Estimates for ideal, clean interfaces

cubic CaO(100) covered by rhombohedral BaSnF6(10-10)
functional: ML-predicted r²SCAN+rVV10
ideal work of separation: 0.45 J m⁻²

cubic HoS(100) covered by cubic TiW(111) [bcc (111)]
functional: ML-predicted r²SCAN+rVV10
ideal work of separation: 2.35 J m⁻²

cubic ZrO2(110) covered by hexagonal WC(10-10)
functional: ML-predicted r²SCAN+rVV10
remark: this method failed a lab check: work of separation
ideal work of separation: 1.5 J m⁻²

trigonal ThCu2P2(0001) covered by cubic TbMg(111)
functional: ML-predicted r²SCAN+rVV10
remark: this method failed a lab check: work of separation
ideal work of separation: 2.2 J m⁻²